About these data: all values are estimated by a machine-learned model of the named method and are neither calculated nor measured. Some random noise has been added.

Property: defect binding energy (pair and separate parts all uncharged, positive means bound); system: the Ta-on-Ge substitution and the Ag-on-Ge substitution in adjacent positions in the SiGe lattice; ML-predicted HSE06 value: 1.28 eV.
For interstitial S directly beside an extra Cl atom between lattice sites in silicon, we find the ML-predicted HSE06 pair binding energy (neutral charge states, negative if unbound) to be about 0.5 eV.
If you need the total association energy (energy released when the vacancy and all dopants come together, all species neutral) for a monovacancy with one B and three P substituted in its first shell in Ge (Fd-3m), ML-predicted HSE06 gives 4.6 eV.
The table lists the ML-predicted HSE06 pair binding energy (energy of the isolated neutral defects minus that of the neutral pair) for a single Fe interstitial directly beside vanadium substituting for Ge in SiGe, ordered as zinc blende (the real alloy is random) as 1.2 eV.
With the ML-predicted HSE06 functional, the binding energy for the Sn_Ge substitutional defect directly beside one Re atom in place of a host Ge atom in SiGe (F-43m) (remark: all defects neutral) works out to about 0.1 eV.
The ML-predicted HSE06 number for the neutral-state binding energy of Zr at an interstitial site paired with an extra Ni atom between lattice sites at nearest-neighbour distance in germanium is about 1.1 eV.
What does ML-predicted HSE06 give for the neutral-pair binding energy (positive when the pair is more stable than its separate neutral parts) of one Nb atom in place of a host Ge atom and substitutional W on the Si site in adjacent positions in the SiGe, ordered as zinc blende (the real alloy is random) lattice? 1.95 eV.
